Surrogate-model predictions

Formula, Space group, System, Method, Result
Si2N2O, Cmc21, substitutional Si on the O site adjacent to substitutional Li on the Si site, ML-predicted HSE06, fixed-charge binding energy (q = -1) 4.92 eV
ferroelectric orthorhombic HfO2, -, F on O's site next to Lu on Hf's site, ML-HSE06, binding energy of the complex formed via F_O(-1) + Lu_Hf(-1) → F_O–Lu_Hf(-2) 0.22 eV
bulk hexagonal BN, -, K interstitial paired with an extra K atom between lattice sites at nearest-neighbour distance, ML-estimated HSE06, binding energy of the +2 complex -0.76 eV
zinc-blende AlAs, -, N atom at an interstitial site paired with interstitial O, ML-estimated HSE06, pair binding energy at total charge -1 0.57 eV
2H-AlN, -, substitutional Hf on the Al site next to Fe at a site normally held by Al, ML-predicted HSE06, binding energy of the neutral pair 2.41 eV
silicon, -, "complex of a P_Si substitution and an extra, interstitial Cr atom", surrogate HSE06, defect-pair binding energy for P_Si(+1) + Cr_i(+1) → P_Si–Cr_i(+2) -0.44 eV
θ-Al2O3, -, complex of Sb replacing an Al atom and a N_i interstitial, ML-predicted HSE06, equilibrium binding energy at mid-gap 1.89 eV
"In0.5Ga0.5As, with In and Ga in alternate (001) planes (the real alloy is mostly random)", -, Sn on In's site next to interstitial As, estimated HSE06, binding energy for Sn_In(+1) + As_i(+1) → Sn_In–As_i(+2) -0.25 eV
bixbyite In2O3, Ia-3, complex of substitutional Ge on the In sublattice and a Ni atom at an interstitial site, surrogate HSE06, neutral complex dissociation energy 0.35 eV
wurtzite GaN, -, O on the N sublattice paired with Ta on the Ga sublattice at nearest-neighbour distance, estimated HSE06, charge-conserving binding energy for O_N(+1) + Ta_Ga(+2) → O_N–Ta_Ga(+3) -1.3 eV
"hafnon, HfSiO4", -, Sc on the Si sublattice paired with an extra F atom between lattice sites at nearest-neighbour distance, ML-estimated HSE06, binding energy (positive if they attract) (Sc_Si(0) + F_i(+1) → Sc_Si–F_i(+1)) 1.19 eV
3C-SiC, -, B_C-Sb_Si complex, ML-estimated HSE06, binding energy of the pair in charge state +1 0.61 eV
β-Ga2O3, -, complex of one Zr atom in place of a host Ga atom and one Re atom in place of a host Ga atom at nearest-neighbour separation, ML-estimated HSE06, binding energy (positive if they attract) (Re_Ga(+1) + Zr_Ga(+1) → Re_Ga–Zr_Ga(+2)) -0.28 eV
InGaZnO4, P2/m, "complex of Ca substituting for Zn and N substituting for O, an ordered alloy", ML-HSE06, binding energy of the complex formed via Ca_Zn(0) + N_O(+5) → Ca_Zn–N_O(+5) -0.28 eV
alpha-quartz SiO2, P3221, As on Si's site next to Ca on Si's site, ML-predicted HSE06, binding energy with pair and constituents neutral 3.96 eV
cuprite Cu2O, -, one Ge atom in place of a host Cu atom immediately neighbouring the Zn_Cu substitutional defect, ML-HSE06, binding energy at E_F = the conduction band's bottom 0.29 eV
2H-WSe2, P63/mmc, Nb on W's site next to Ta on W's site, estimated HSE06, equilibrium binding energy at the conduction band's bottom -0.6 eV
germanium, -, interstitial nickel beside an arsenic atom occupying a germanium site, ML-estimated HSE06, neutral binding energy -0.01 eV
zircon (ZrSiO4), -, nearest-neighbor pair of chlorine in place of one oxygen atom and calcium on the zirconium site, estimated HSE06, "energy lowering upon pairing, Ca_Zr(0) + Cl_O(+1) → Ca_Zr–Cl_O(+1) 0.85 eV"
zinc-blende InP, -, nearest-neighbor pair of O replacing a P atom and a Ca atom occupying an In site, ML-HSE06, binding energy (positive if they attract) (Ca_In(-1) + O_P(+1) → Ca_In–O_P(0)) 1.19 eV
fluorite CeO2, -, substitutional W on the Ce site directly beside the O vacancy, estimated HSE06, binding energy (positive if they attract) (W_Ce(+1) + v_O(+2) → W_Ce–v_O(+3)) 0.2 eV
HfZrO4, Pc, "Be_Hf-V_Hf pair, an ordered alloy", estimated HSE06, stabilization energy of the pair in Be_Hf(-1) + v_Hf(0) → Be_Hf–v_Hf(-1) 1.45 eV
rutile SnO2, -, nearest-neighbor pair of a Si atom occupying a Sn site and In substituting for Sn, surrogate HSE06, association energy for In_Sn(0) + Si_Sn(+1) → In_Sn–Si_Sn(+1) 0.64 eV
wurtzite ZnO, P63mc, nearest-neighbour configuration of P occupying one O site and an interstitial Li atom, estimated HSE06, charge-neutral pair binding energy 1.83 eV